Approximate values: calculated results with some random noise added.

At the approximate DFT-r2SCAN level, the 3D migration energy barrier Em for migration of the N(Ge)–v(Ge) pair in Ge (-2 charge state, unpaired electrons: 1) (remark: The search reached its limit of time before it had tried every likely hop, so a lower path is likelier than usual; r2SCAN's barrier changed by +0.30 eV from the smaller supercell to the larger, so it may not be converged in the cell's size; At the lowest form or the saddle a carrier is only weakly bound, and spreads over much of the supercell) is about 2.2 eV.
Note that the approximate DFT-r2SCAN 3D migration energy barrier Em for interstitial phosphorus (P(i)) diffusion in corundum Al2O3 (R-3c, rhombohedral, -1 charge state) is about 1.41 eV.
We report the approximate DFT-r2SCAN migration energy barrier Em parallel to the (0 0 1) plane for interstitial arsenic (As(i)) diffusion in ZnO (+3 charge state) (remark: In r2SCAN a form with the displaced host atom further from the guest, or the host further rearranged, lies up to 0.4 eV below the lowest compact form) as about 1.3 eV.
Our approximate DFT-r2SCAN estimate of the 3D migration energy barrier Em for interstitial copper (Cu(i)) diffusion in CdTe (+1 charge state) is 0.28 eV.
Here the 3D migration energy barrier Em for interstitial chlorine (Cl(i)) diffusion in ZnSe (+1 charge state) is given by approximate DFT-HSE06 as 0.8 eV.
Next is C migration by the interstitial mechanism in GeO2 (P42/mnm, rutile, charge +2), where approximate DFT-r2SCAN puts the 3D migration energy barrier Em at about 2.8 eV.
Method: approximate DFT-r2SCAN; property: 3D migration energy barrier Em; structure: interstitial molybdenum (Mo(i)) diffusion in bixbyite Sc2O3 (Ia-3, cubic, +2 charge state, unpaired electrons: 2); value: about 2.60 eV.
In this work, the 3D migration energy barrier Em for interstitial bromine (Br(i)) diffusion in CdTe (-1 charge state) at the approximate DFT-r2SCAN level is 0.45 eV.
Based on approximate DFT-r2SCAN, the 3D migration energy barrier Em for migration of the Nb(Ni)–v(Ni) pair in Ni is estimated at about 1.19 eV.
Property: 3D migration energy barrier Em; system: interstitial aluminum (Al(i)) diffusion in InP (+3 charge state); approximate DFT-r2SCAN value: 2.16 eV.
Method: approximate DFT-r2SCAN; property: 3D migration energy barrier Em; structure: interstitial nitrogen (N(i)) diffusion in MgO (+1 charge state, unpaired electrons: 2); value: about 2.61 eV.
With exchange and correlation described by approximate DFT-r2SCAN, the 3D migration energy barrier Em for interstitial zirconium (Zr(i)) diffusion in GaSb (+1 charge state, unpaired electrons: 3) (remark: If the spin changes on the way, to 1 unpaired electrons, the barrier in r2SCAN could be as low as 1.47 eV) is 1.9 eV.
If approximate DFT-r2SCAN is used for interstitial fluorine (F(i)) diffusion in Rh, the resulting 3D migration energy barrier Em is about 0.92 eV.
Turning to interstitial carbon (C(i)) diffusion in ZnTe (-2 charge state), the approximate DFT-r2SCAN 3D migration energy barrier Em amounts to 0.7 eV.
In the case of interstitial silicon (Si(i)) diffusion in bixbyite In2O3 (Ia-3, cubic, +4 charge state), the 3D migration energy barrier Em from approximate DFT-HSE06 is 2.79 eV.
